Machine-learning estimates, not calculations

Task: estimate the ML-r2SCAN+rVV10 result for a film of Ti3AlC2(0001) [P6_3/mmc] on Ta2N(10-10) [P-31m].
Answer: work of separation 4.1 J/m^2

Task: estimate the ML-r2SCAN+rVV10 result for Fm-3m DyH2(110) on Pm-3m LaZn(100).
Answer: work of separation 1.5 J/m^2

Task: estimate the ML-r2SCAN+rVV10 result for a film of Hf(0001) [P6_3/mmc] on SnO2(100) [P4_2/mnm] (remark: this method failed a lab check: work of separation).
Answer: work of separation 5.6 J/m^2

Q: What does ML-r2SCAN+rVV10 give for a film of Ti3Al(0001) [P6_3/mmc] on CaS(100) [Fm-3m] (remark: this method failed a lab check: work of separation)?
A: The work of separation is 1.1 J/m^2.

Q: What does ML-r2SCAN+rVV10 give for tetragonal zirconia-structured ZrO2(101) covered by Pt3Sn(111) (remark: this method failed a lab check: a work of adhesion's change between two substrates)?
A: The work of separation is 0.9 J/m^2.

Task: estimate the ML-r2SCAN+rVV10 result for a film of MnAs(10-10) [P6_3/mmc] on Ti(0001) [P6_3/mmc].
Answer: work of separation 3.2 J/m^2

Task: estimate the ML-r2SCAN+rVV10 result for P63/mmc Nb2GaC(0001) on I41/a CaWO4(101) (remark: this method failed a lab check: work of separation).
Answer: work of separation 1.6 J/m^2

Q: What does ML-r2SCAN+rVV10 give for a film of SrZnF4(001) [I4_1/a] on Cu2ZnGeS4(001) [I-42m]?
A: The work of separation is 0.6 J/m^2.

Task: estimate the ML-r2SCAN+rVV10 result for Cmce Ga(001) on F-43m GaAs(110) (remark: this method failed a lab check: work of separation).
Answer: work of separation 0.9 J/m^2

Q: What does ML-r2SCAN+rVV10 give for a film of Te2O5(001) [P2_1] on PbSb2O6(11-20) [P-31m]?
A: The work of separation is 1.3 J/m^2.

Q: What does ML-r2SCAN+rVV10 give for a film of Co2Al9(001) [P2_1/c] on RuAl(110) [Pm-3m]?
A: The work of separation is 4.2 J/m^2.

Q: What does ML-r2SCAN+rVV10 give for a film of Ta2AlC(0001) [P6_3/mmc] on ZrIr3(100) [Pm-3m]?
A: The work of separation is 7.1 J/m^2.